Estimates, from a fitted model

ML-estimated bandgap [eV]:
Ca2H2Se2O7 = 4.97
Na3CdAsSe4 = 2.17
lanthanum magnesium phosphide LaMg3P3 (P6_3/mmc) = 1.16
gallium cobalt sulfide GaCo4S8 = 0.74
rubidium gadolinium zinc selenide RbGdZnSe3 = 2.85
SrPd(IO3)4 = 1.91
Dy(AgTe)3 = 0.58
Rb3GeF7 = 7.54